Rough figures, taken from calculations and perturbed at random

* monoclinic hafnium dioxide, hafnium-site magnesium next to hafnium-site tin (Mg_{Hf}–Sn_{Hf}): approximate DFT-HSE06 (remark: the host may rearrange around Mg_Hf–Sn_Hf(+1); a lower state of Mg_Hf–Sn_Hf(+1) may be missing) (+/0) CTL above the VBM 0.78 eV